These calculated values have been blurred a little, so none is exact.

Q: What is the approximate r²SCAN ε(0/2+) − Ev for C on N's site next to C on N's site in wurtzite AlN (P63mc)? A: 0.65 eV.
The entry for Al on C's site next to B on C's site in C (Fd-3m) records the approximate r²SCAN ε(2-/-) − Ev as 3.17 eV.
Approximate HSE06 | a complex of Si replacing Al and a vacancy on the O sublattice (SiAl–VO) in theta-alumina (remark: Si_Al–v_O(-4) can rearrange into a lower defect; some electrons of Si_Al–v_O(-4) may be the host's own; Si_Al–v_O(-4) may not be converged) | ε(4-/-) − Ev | about 6.41 eV
The entry for a complex of Mg replacing Hf and Ta replacing Hf (MgHf–TaHf) in HfZrO4 (HZO) (#7, atomically ordered alloy) (remark: some electrons of Mg_Hf–Ta_Hf(-5) may be the host's own; Mg_Hf–Ta_Hf(-5) may not be converged) records the approximate r²SCAN ε(5-/2-) − Ev as about 5.0 eV.
What does approximate HSE06 give for the ε(+/2+) − Ev of Cl on O's site next to Hf on Al's site in alpha-Al2O3 (R-3c)? about 6.08 eV.
The approximate r²SCAN functional places the ε(3-/0) − Ev for a complex of F replacing O and Nb replacing Hf (FO–NbHf) in m-hafnium oxide (remark: some electrons of F_O–Nb_Hf(-3) may be the host's own) at about 5.2 eV.
If you need the ε(+/2+) − Ev for a complex of a Si-on-C antisite defect and vanadium replacing Si in 4H-silicon carbide, approximate r²SCAN gives 0.2 eV.
System: a complex of Si replacing B and a vacancy on the B sublattice (SiB–VB) in h-boron nitride; functional: approximate PBE0; acceptor ionization energy (-/0): about 3.72 eV.
For a vacancy on the Zn sublattice (VZn) in sphalerite zinc telluride, the approximate HSE06 ε(2-/-) − Ev is about 0.74 eV.
Applied to a complex of Se replacing P and a vacancy on the P sublattice (SeP–VP) in ZB indium phosphide (remark: the host may rearrange around Se_P–v_P(0)), approximate HSE06 gives the ε(0/2+) − Ev as about 0.92 eV.
When a vacancy of Si next to interstitial Li in alpha-quartz SiO2 (P3221) (remark: the atom fills the vacancy; v_Si–Li_i(-3) may not be converged) is treated with approximate r²SCAN, the ε(3-/2-) − Ev is 4.00 eV.
